# Approximate values from a learned model for real and hypothetical materials (not simulated directly)

1. Hg0.5Mg0.5Te/Zn0.4375Cd0.0625Mg0.5Te on CdTe(001): ML-HSE06+SOC (remark: this method failed a lab check) electron barrier from the first layer into the second layer 0.8 eV